Machine-learning estimates for possibly hypothetical materials.

N11V8Zr4 (space group Pmc21, No. 26); ML-r2SCAN; formation energy from the elements: -1.5 eV atom⁻¹
BaCe4K8S16Sr3 (space group P-1, No. 2); ML-r2SCAN+rVV10; mh: 4 m₀
O9Sc2W2 (space group P-1, No. 2), antisite scandium on the tungsten sublattice; ML-r2SCAN with HSE06 band edges (remark: further charges may be stable); (+1/0) CTL above the VBM: 1.3 eV
Na2HgSiTe4 (space group I-42m), (321) surface; ML-r2SCAN+rVV10; E_surf: 0.3 J m-2